Machine-learning estimates, not calculations

Calculations on a pair made of a substitutional Nb impurity at the Hf site and a Cu interstitial defect (Nb_Hf–Cu_i) in monoclinic HfO2 with estimated HSE06 hybrid DFT yield an Eb (isolated defects minus complex) for (Nb_Hf-Cu_i)′′ formed from Nb_Hf′ + Cu_i′ of 0.2 eV.
Calculations on a pair made of a substitutional Ge impurity at the Si site and a H interstitial defect (Ge_Si–H_i) in 3C-SiC with estimated HSE06 hybrid DFT (remark: shallow levels aren't counted) yield a (+/-) defect level above the top of the valence band of 1.85 eV.